Estimated by a model fitted to DFT

- C15 YNi$_2$ (100)/orthorhombic Ru$_5$Si$_3$ (010): ML-r²SCAN+rVV10 ideal work of separation (W$_{sep}$) 3.8 J m-2